Compound & Symmetry & System & Functional & Remark & Ionisation energy [eV] \\
\hline
HLi3S2 (011) & P21/c & - & ML-r²SCAN+rVV10 & - & 4.8 \\
InN5O14 (100) & I-4 & - & ML-r²SCAN+rVV10 & - & 8.4 \\
GaMoO3 (110) & C2/c & - & ML-r²SCAN+U & - & 5.4 \\
K3N2O12Rb6Ta (011) & Pnma & - & ML-r2SCAN meta-GGA & - & 2.8 \\
Bi2K6O (01-12) & R-3 & - & ML-r²SCAN+rVV10 & - & 2.1 \\
Li2PtS3 (11-22) & P-31m & - & ML-r²SCAN+D4 & - & 5.3 \\
F3In2O3Tl (001) & P21212 & - & ML-r²SCAN+rVV10 & - & 7.8 \\
Ga2GeN4Zn (110) & Cmc21 & - & ML-r2SCAN meta-GGA & - & 5.8 \\
O12Pr2W3 (110) & C2/c & - & ML-r2SCAN meta-GGA & 4f levels left out & 7.7 \\
C7H5NO4 (100) & P-1 & - & ML-r2SCAN meta-GGA & - & 6.3 \\
MoOCl4 & P4/n & (110) surface & ML-r2SCAN meta-GGA & - & 8.1 \\
K2VSbSe2S3 & P21 & (100) surface & ML-r²SCAN+rVV10 & - & 5.3 \\
Zr2SnSe6 & P-31m & (10-12) surface & ML-r²SCAN+rVV10 & - & 5.8 \\
KRbTe (001) & P4/nmm & - & ML-r²SCAN+rVV10 & - & 3.5 \\
YInO3 & P63cm & (11-20) surface & ML-r²SCAN+rVV10 & - & 6.0 \\
C2HfO2Th (11-21) & P-62m & - & ML-r²SCAN+rVV10 & - & 3.5 \\
Ag2Cr3S8Ta (100) & P1 & - & ML-r2SCAN meta-GGA & - & 5.5 \\
C8H6Br2N2S (010) & Pca21 & - & ML-r²SCAN+rVV10 & - & 5.5 \\
B2O21Sr2Ti8 (010) & Cmc21 & - & ML-r2SCAN meta-GGA & - & 6.8 \\
C3Na2O6 (310) & C2/c & - & ML-r2SCAN meta-GGA & - & 6.5 \\
KLiS (001) & P4/nmm & - & ML-r2SCAN meta-GGA & - & 2.8 \\
La2GeVO6 & P21/c & (112) surface & ML-r2SCAN meta-GGA & - & 3.5 \\
BiGe6Sc3Te12 (001) & P-1 & - & ML-r²SCAN+rVV10 & - & 5.0 \\
BeGa2N4Si (010) & Pc & - & ML-r2SCAN meta-GGA & - & 5.9 \\
Ba3Ge2N6Sr2 (11-1) & C2/c & - & ML-r2SCAN meta-GGA & - & 2.1 \\
LaSbO4 & P-421m & (110) surface & ML-r²SCAN+rVV10 & - & 6.4 \\
BCuSSe (010) & Cc & - & ML-r2SCAN meta-GGA & - & 5.3 \\
AgGeTe2 (110) & P21/c & - & ML-r²SCAN+rVV10 & - & 5.0 \\
Cs2Se4ZnZr (001) & Fddd & - & ML-r²SCAN+rVV10 & - & 4.9 \\
MgNi2O7Si2 (101) & P-421m & - & ML-r2SCAN meta-GGA & - & 5.9 \\
Al2MgP4Sn (010) & Pc & - & ML-r2SCAN meta-GGA & - & 5.7 \\
Bi2Se2Te (0001) & R-3m & - & ML-r2SCAN meta-GGA & - & 6.0 \\